Approximate values from a learned model for known or invented materials (not calculations):

ML-r²SCAN+rVV10 with HSE06 band edges run on MgAu (100) deposited on Ca4As2O (001) (remark: this method failed a lab check) finished: n-type Schottky barrier height = 0.7 eV
ML-r2SCAN run on monoclinic Zr3OY3 (C2/m, no. 12) finished: shear modulus = 43 GPa
ML-r2SCAN run on Sr5Tm4Hg4Rh4O21 (Cm) finished: static dielectric constant = 15
ML-r²SCAN with HSE06 band edges run on triclinic Ag2Mo2O7, niobium dopant on a molybdenum site (remark: further charges may be stable) finished: ε(0/1-) − Ev = 0.7 eV